A fitted model's guesses for real and hypothetical materials (not simulated directly)

Within ML-r²SCAN+U, ScBi3Mn8O20 [Pm] is found to have a ∂E$_{g}$/∂p of 0 meV/GPa. Within ML-r²SCAN+U, monoclinic K$_{3}$Ba$_{2}$F$_{7}$ [C2, #5] is found to have a ∂E$_{g}$/∂p of 78 meV/GPa.